# Surrogate-model predictions for known or invented materials (not calculations)

- Al3CuAgB2Au3 (P3m1, trigonal): ML-PBEsol + spin-orbit coupling resistivity ρ at 300 K 12.2 μΩ·cm
- Cu7PbY8Hf8S32 (Fmm2, orthorhombic): ML-r²SCAN modulus of rigidity 35.6 GPa